Machine-learning estimates, not calculations

Q: What does surrogate HSE06 give for Be on Zr's site next to N on O's site in HfZrO4 in Pc (an ordered alloy) (remark: shallow levels aren't counted)?
A: The trap level Et − Ev (2+/3+) is 2.01 eV.

Q: What does ML-HSE06 give for P_O–C_O in low quartz (silica) (remark: shallow levels aren't counted)?
A: The trap level Et − Ev (-/0) is 5 eV.